# ML estimates for materials that may not exist

With ML-r²SCAN, we obtain for Sc8TePC3S3 [P-3m1, no. 164] a width of the hyperbolic region of 0.189 eV.
With ML-r²SCAN, we obtain for MoAgSb [P63/mmc, no. 194] a width of the hyperbolic region of 0.000 eV.
Calculations on Y2ScCo4Ge3 [P-4m2, no. 115] with ML-r²SCAN yield a width of the hyperbolic region of 0.000 eV.
With ML-r²SCAN, we obtain for Ta3PdBa [I4mm, no. 107] a width of the hyperbolic region of 0.000 eV.
Calculations on La2YIn2Ga6Sb4 [Pmmn, no. 59] with ML-r²SCAN yield a width of the hyperbolic region of 0.000 eV.
With ML-r2SCAN+rVV10, we obtain for Sc4AlTeSe2 [P2/m] a width of the hyperbolic region of 0.000 eV.
Calculations on Zr7WB16 [R-3m, no. 166] with ML-r²SCAN yield a width of the hyperbolic region of 0.000 eV.
With ML-r²SCAN, we obtain for CuAg2Ba3 [P21/m, no. 11] a width of the hyperbolic region of 0.000 eV.
With ML-r²SCAN, we obtain for Al2Ga2CoGe7Sb [Pmmn] a width of the hyperbolic region of 0.001 eV.
Calculations on Ba4Pd3N [Pmm2, no. 25] with ML-r²SCAN yield a width of the hyperbolic region of 0.000 eV.
Calculations on LaPt6In [P4/mmm, no. 123] with ML-r²SCAN yield a width of the hyperbolic region of 0.000 eV.
With ML-r²SCAN, we obtain for Sr2Ni5Ge4 [C2/m, no. 12] a width of the hyperbolic region of 0.000 eV.